Estimates, from a fitted model

> what's the room-temperature ML-estimated elastic constant C33 of tetragonal InAsS$_{4}$ (No. 82)?
24.7 GPa